Surrogate-model predictions for materials that may not exist:

1. FrCsUCl₃O₃ (P1̄, no. 2): ML-r²SCAN+U+rVV10 hole effective mass mp* 7.3 m_e
2. Li2Pd2Se (Pn-3m), (111) surface: ML-r2SCAN surface formation energy 0.59 J/m2
3. ScGaAl (I41/amd): ML-r2SCAN intraband plasma frequency 3.92 eV
4. Ca₃Tl₄(101̄4) slab (R3̄, no. 148): ML-r2SCAN DFT-r2SCAN adsorption energy of atomic fluorine -2.62 eV